Calculated results with some random noise added

Calculations on B on Si's site next to O on C's site in 4H-SiC with approximate HSE06 yield a binding energy with the Fermi level at mid-gap of 2.34 eV.
With approximate HSE06, we obtain for the C_Ge-C_Ge complex in diamond-cubic Ge (space group Fd-3m) a -2/-3 charge-state transition energy above the VBM of 0.74 eV.
With approximate HSE06, we obtain for one Ge atom in place of a host Si atom paired with Ni at an interstitial site at nearest-neighbour distance in silicon (remark: Ge_Si–Ni_i(0) is lower with its parts further apart) a charge-neutral pair binding energy of -0.23 eV.
Calculations on Ge interstitial, q = +2 in WS2 (bulk 2H) with approximate r2SCAN (remark: r2SCAN's barrier changed by -0.18 eV from the smaller supercell to the larger, so it may not be converged in the cell's size) yield a migration barrier (within the (0 0 1) plane) of 0.95 eV.